Estimates from a network trained on simulations for known or invented materials (not calculations)

C$_{15}$H$_{11}$NO [P$\bar{1}$], (10$\bar{1}$) facet; ML-r²SCAN; ionization potential (IP): 5.2 eV
HgMnAsCl [P2/m]; ML-r2SCAN+rVV10; effective mass of electrons: 0.4 m₀
CaLa$_3$Ge$_4$Pt$_{12}$ [P4$_2$/mmc]; ML-HSE; estimated band gap E$_g$: 0.0 eV
WZnO$_4$ [I4$_1$/a], substitutional F on the O site, under the most favorable growth conditions for the defect; ML-r2SCAN with HSE06 band edges (remark: further charges may be stable); formation energy with the Fermi level at midgap: -0.3 eV